{"formula": "ScHf3N2", "sg": "P-3m1", "xc": "ML-r2SCAN meta-GGA", "ρ0λ product [×10⁻¹⁶ Ω m²]": 15.2}
{"formula": "Al2Zn7Hf3", "sg": "R-3m", "xc": "ML-r2SCAN meta-GGA", "ρ0λ product [×10⁻¹⁶ Ω m²]": 20.9}